Machine-learning estimates, not calculations

| compound | space group | case | method | remark | (2+/+) double donor level above the valence band [eV] |
|---|---|---|---|---|---|
| CaF<sub>2</sub> | Fm-3m, #225 | B–F defect pair (B<sub>Ca</sub>–F<sub>i</sub>) | ML-estimated hybrid DFT (HSE06) | shallow levels aren't counted | 0.67 |